At the ML-HSE06 + spin-orbit coupling level, the GaN/Mg0.375Zn0.625O interface on a (10−10) Al0.625Ga0.375N substrate shows an estimated first layer's gap of 3.3 eV.